Formula; Symmetry; Theory; Remark; Result
Co (0001)/CaF2 (110) interface; -; ML-r2SCAN+rVV10 with HSE06 band edges; -; n-type Schottky barrier 4.3 eV
orthorhombic CuLuSrSe2S(130) slab; Cmcm; ML-r2SCAN; -; surface energy γ 0.5 J m-2
amorphous Sb57Al27Ti16 oxide; -; an ML model of a learned potential; -; specific mass 4.2 g/cm^3
bilayer SnBi2Se4; -; ML-r2SCAN+rVV10; this method failed a lab check; interlayer separation energy 0.30 J m-2